Formula  Symmetry  System  Functional  Remark  Result
C7H6CdN4S2  P21/c  -  ML-DFT-HSE06  -  predicted minimum direct band gap with spin-orbit coupling 4.1 eV
NiGaGe  Cmce, no. 64  -  ML-DFT-r2SCAN  -  second-order elastic constant C66 55 GPa
RbMgF3 (rubidium magnesium fluoride)  Pm-3m, no. 221  -  ML-DFT-r2SCAN  -  θD (from mean phonon frequency) 477 K
ThAs2O7  Pa-3, no. 205  -  ML-DFT-r2SCAN  -  predicted band gap volume deformation potential -5.5 eV
CaSn6Te2O4  P6_3mc, no. 186  Na_i  ML-r2SCAN+rVV10, against HSE06's band edges  -  min(ET − EV, EC − ET) for the deepest defect level 0.21 eV
Ti4Ni5Zn  P4/mmm, no. 123  -  ML-DFT-r2SCAN  -  energy width ΔE of the hyperbolic window 0.00 eV
C6H9GdO9  P21  -  ML-r2SCAN+rVV10  -  energy span of the magnon dispersion 0.16 meV
La3ScP2N6  P-3m1, no. 164  -  ML-DFT-r2SCAN  -  effective hole mass along the crystallographic c axis 1.3 m₀
FrCsS2  Imm2  -  ML-r2SCAN+rVV10  -  hole DOS effective mass 3.1 m₀
RbPt3In5Ga  R-3m, no. 166  -  ML-r2SCAN+rVV10  -  magnetic moment per atom 0.00 μB per atom
CrSi deposited on Si(111)  -  -  ML-r2SCAN with HSE06 band edges  this method failed a lab check  p-type Schottky barrier height 0.6 eV
HfPd6Sn  P4/mmm, no. 123  -  ML-DFT-r2SCAN  -  interband ε2 at 0.75 eV 27
LaSb2N5O11  R3  -  ML-DFT-HSE06  -  predicted band gap including spin-orbit coupling 3.9 eV
TiAlGa7NiGe  P1, no. 1  -  ML-DFT-r2SCAN  -  optical dielectric constant (real part, 633 nm) -5
K6ZrP4  P6_3mc, no. 186  -  ML-r2SCAN+rVV10  -  effective hole mass along the crystallographic c axis 3 m₀
Mn2Cu2Zn  Immm  -  ML-DFT-r2SCAN  -  transverse speed of sound 2.5 km s⁻¹